Estimates for ideal, clean interfaces

ML-predicted r2SCAN+rVV10 gives hexagonal Co(10-10) on top of RbTmO₂(10-14) (remark: this method failed a lab check: work of separation) an ideal work of separation of 1.07 J/m².
ML-predicted r2SCAN+rVV10 gives CuPd(110) on top of ZnTiO₃(10−14) (ilmenite type) (remark: this method failed a lab check: a work of adhesion's change between two substrates) an ideal work of separation of 1.18 J/m².